Surrogate-model predictions

| crystal | theory | remark | ideal work of separation [J m⁻²] |
|---|---|---|---|
| film of InF$_{3}$ (10-14) on CuAlS$_{2}$ (110) | ML-estimated r2SCAN+rVV10 | - | 1.36 |
| I41/a ZrGeO4(112) on P42/nmc HfO2(101) | ML-estimated r2SCAN+rVV10 | - | 3.12 |
| film of Y$_{4}$C$_{5}$ (010) on Sr$_{2}$Ru$_{3}$O$_{10}$ (100) | ML-estimated r2SCAN+rVV10 | - | 3.87 |
| RuAl (110)/V$_{2}$C (111) | ML-estimated r2SCAN+rVV10 | this method has passed no lab check, and failed one on pairs that react | 3.94 |
| film of ScRh$_{3}$ (110) on Ca (111) | ML-estimated r2SCAN+rVV10 | - | 2.95 |
| film of Ta$_{5}$Si$_{3}$ (110) on SrCl$_{2}$ (111) | ML-estimated r2SCAN+rVV10 | this method failed a lab check: work of separation | 0.67 |
| film of AcH$_{2}$ (111) on Hf$_{2}$Ge (112) | ML-estimated r2SCAN+rVV10 | - | 1.89 |
| film of ZrSiO$_{4}$ (100) on AgScSe$_{2}$ (10-10) | ML-estimated r2SCAN+rVV10 | - | 0.47 |
| Ag(001) on Mo2N(101) (anti-anatase structure) | ML-estimated r2SCAN+rVV10 | this method has passed no lab check, and failed one on pairs that react | 2.14 |
| film of Bi$_{3}$Se$_{4}$ (0001) on CuPN$_{2}$ (110) | ML-estimated r2SCAN+rVV10 | this method failed a lab check: work of separation | 0.51 |
| Pd (111)/V-terminated VB$_{2}$ (0001) | ML-estimated r2SCAN+rVV10 | this method has passed no lab check, and failed one on pairs that react | 5.27 |
| P42/mnm Ti2N(210) on Pm-3m HoTl(111) | ML-estimated r2SCAN+rVV10 | - | 2.71 |
| film of Nb$_{3}$S$_{4}$ (10-10) on TiS$_{3}$ (001) | ML-estimated r2SCAN+rVV10 | this method failed a lab check: work of separation | 1.27 |
| Fm-3m Pd(100) on Pmmn Cu3Sn(021) | ML-estimated r2SCAN+rVV10 | - | 3.51 |
| R32 Ni3S2(10-11) on F-43m GaN(100) | ML-estimated r2SCAN+rVV10 | this method failed a lab check: work of separation | 2.12 |
| Pm-3m CoGa(110) on P63/mmc PtSn(10-10) | ML-estimated r2SCAN+rVV10 | - | 2.11 |
| Fm-3m Th(111) on I-4 Ni3P(110) | ML-estimated r2SCAN+rVV10 | - | 3.28 |
| P4/nmm HfSiS(001) on Im-3m Na(110) | ML-estimated r2SCAN+rVV10 | - | 0.75 |
| film of PrH$_{2}$ (111) on TaNi$_{3}$ (100) | ML-estimated r2SCAN+rVV10 | - | 2.65 |
| Pt (001)/Zr-terminated ZrB$_{2}$ (0001) | ML-estimated r2SCAN+rVV10 | this method has passed no lab check, and failed one on pairs that react | 6.65 |
| film of In (001) on GdGaO$_{3}$ (100) | ML-estimated r2SCAN+rVV10 | this method failed a lab check: work of separation | 0.58 |
| film of NbAs (101) on SrGa$_{4}$ (101) | ML-estimated r2SCAN+rVV10 | - | 2.11 |
| R-3m AgScO2(0001) on Cmc21 Mg2PN3(100) | ML-estimated r2SCAN+rVV10 | - | 1.74 |
| Cu (001)/YTaO$_{4}$ (−111) | ML-estimated r2SCAN+rVV10 | this method failed a lab check: a work of adhesion's change between two substrates | 0.88 |
| CuZn (110)/MoSi$_{2}$ (101) | ML-estimated r2SCAN+rVV10 | this method has passed no lab check, and failed one on pairs that react | 2.96 |
| TiAl (101)/C49-type TiSi$_{2}$ (001) | ML-estimated r2SCAN+rVV10 | this method has passed no lab check, and failed one on pairs that react | 3.3 |
| film of Pb (111) on InN (0001)A | ML-estimated r2SCAN+rVV10 | this method failed a lab check: work of separation | 1.73 |
| film of KBiS$_{2}$ (10-14) on RbErS$_{2}$ (10-14) | ML-estimated r2SCAN+rVV10 | - | 0.87 |
| Fm-3m Li2Se(110) on P-3m1 CaCd2Sb2(0001) | ML-estimated r2SCAN+rVV10 | - | 0.61 |
| film of PrPt$_{2}$ (110) on K (100) | ML-estimated r2SCAN+rVV10 | - | 1.09 |
| film of NiAs (10-10) on Ir (111) | ML-estimated r2SCAN+rVV10 | - | 2.88 |
| film of Nb$_{5}$Ge$_{3}$ (211) on Dy (10-10) | ML-estimated r2SCAN+rVV10 | - | 3.05 |